NaCr2ZrTe6 (space group P-3m1), Cr and Zr on each other's sites, charge: 0
functional: ML-r2SCAN+rVV10
formation energy of a close antisite pair: 0.13 eV

Y2Zn2Ga (space group Cmmm), Ga and Zn on each other's sites, charge: 0
functional: ML-DFT (r2SCAN)
formation energy of a close antisite pair: 0.16 eV

Hf<sub>6</sub>C<sub>4</sub>As (space group Cmcm), one arsenic and one hafnium atom with their lattice sites swapped, charge: 0
functional: ML-DFT (r2SCAN)
formation energy of a close antisite pair: 7.41 eV

CoGe (cobalt monogermanide) (space group Pnma), one germanium and one cobalt atom with their lattice sites swapped, charge: 0
functional: ML-DFT (r2SCAN)
formation energy of a close antisite pair: 3.27 eV

Ba<sub>4</sub>NbSi<sub>4</sub>Ni<sub>5</sub>O<sub>20</sub> (space group P-1), one nickel and one silicon atom with their lattice sites swapped, charge: 0
functional: ML-r2SCAN+U
formation energy of a close antisite pair: 1.92 eV

BaPt3Al2 (space group P6/mmm), Al and Pt on each other's sites, charge: 0
functional: ML-DFT (r2SCAN)
formation energy of a close antisite pair: 2.15 eV

Ba<sub>7</sub>Pa<sub>4</sub>Cu<sub>3</sub>Se<sub>15</sub>O<sub>6</sub> (space group P-3m1), one barium and one protactinium atom with their lattice sites swapped, charge: 0
functional: ML-DFT (r2SCAN)
formation energy of a close antisite pair: 3.13 eV

Ba3ZnIn (space group Cmcm), In and Zn on each other's sites, charge: 0
functional: ML-DFT (r2SCAN)
formation energy of a close antisite pair: -0.01 eV

Y<sub>3</sub>Ru<sub>4</sub>Ge<sub>12</sub> (space group Cmce), one ruthenium and one germanium atom with their lattice sites swapped, charge: 0
functional: ML-DFT (r2SCAN)
formation energy of a close antisite pair: 2.23 eV

ZrGe<sub>2</sub> (zirconium digermanide) (space group Fd-3m), one germanium and one zirconium atom with their lattice sites swapped, charge: 0
functional: ML-DFT (r2SCAN)
formation energy of a close antisite pair: 3.18 eV

LaIn<sub>3</sub> (space group Pm-3m), one indium and one lanthanum atom with their lattice sites swapped, charge: 0
functional: ML-DFT (r2SCAN)
formation energy of a close antisite pair: 2.31 eV

Ru<sub>3</sub>Sn<sub>7</sub> (space group Im-3m), one ruthenium and one tin atom with their lattice sites swapped, charge: 0
functional: ML-DFT (r2SCAN)
formation energy of a close antisite pair: 2.81 eV